# Machine-learning estimates for known or invented materials

Calculations on AuSr8P5 [I-4, #82] with ML-HSE06 yield a predicted band gap of 1.6 eV.

Calculations on K2LaZn3F12 [I-4m2] with ML-HSE06 yield a predicted band gap of 0.0 eV.

With ML-HSE06, we obtain for CaNaI3 [R3c, #161] a predicted band gap of 5.0 eV.

With ML-HSE06, we obtain for Tb3IrO7 [Cmcm] (remark: 4f levels left out) a predicted band gap of 1.5 eV.

Calculations on ZnPdK4Sb2 [C2/m, #12] with ML-HSE06 yield a predicted band gap of 1.3 eV.

Calculations on Ag5DyS4 [C2/m, #12] with ML-HSE06 (remark: 4f levels left out) yield a predicted band gap of 1.0 eV.

Calculations on In2Ra3O5Br2 [I4/mmm, #139] with ML-HSE06+D3 yield a predicted band gap of 2.4 eV.

With ML-DD-r²SCANH with spin-orbit coupling, we obtain for SnTh2O5 [P2_1/m, #11] a predicted band gap of 3.4 eV.

Calculations on mullite-type Mn2YO5 with ML-HSE06 yield a predicted band gap of 3.2 eV.

Calculations on GdSiPN4 [I-4, #82] with ML-HSE06 yield a predicted band gap of 5.0 eV.

Calculations on Mg3Ir2P2 [Pmmn] with ML-HSE06 yield a predicted band gap of 0.0 eV.

With ML-HSE06+D3, we obtain for PbBS2F [C2/m, #12] a predicted band gap of 2.7 eV.

With ML-HSEsol, we obtain for LaSnPbSe [R3m, #160] a predicted band gap of 0.0 eV.

With ML-HSE06, we obtain for Mn2NpEuBa4O11 [P321, #150] a predicted band gap of 1.9 eV.

With ML-HSE06, we obtain for Zn4Sr3Si4B4O21 [P2_1, #4] a predicted band gap of 5.9 eV.

Calculations on TaCa3PO8 [C2/c, #15] with ML-HSE06 yield a predicted band gap of 5.8 eV.

With ML-HSE06, we obtain for CrCs2BrCl5 [Fmm2, #42] a predicted band gap of 0.9 eV.

Calculations on AlTaZr3Sr2Na4O14 [P1, #1] with ML-DD-RSH-CAM with spin-orbit coupling yield a predicted band gap of 6.2 eV.

Calculations on PtZnO3 [R-3, #148] with ML-DD-r²SCANH with spin-orbit coupling yield a predicted band gap of 3.5 eV.

Calculations on PdTi2Ba3F18 [P2_1, #4] with ML-PBE0 yield a predicted band gap of 5.2 eV.

Calculations on LuLaO3 [Cm, #8] with ML-HSE06 yield a predicted band gap of 5.2 eV.

With ML-HSE06, we obtain for TiZr2Na3Se6 [C2/m, #12] a predicted band gap of 0.1 eV.

With ML-HSE06, we obtain for KV3O12Se2 [P6_3, #173] a predicted band gap of 3.9 eV.

With ML-HSE06, we obtain for SnCoNaO4 [Imma, #74] a predicted band gap of 3.9 eV.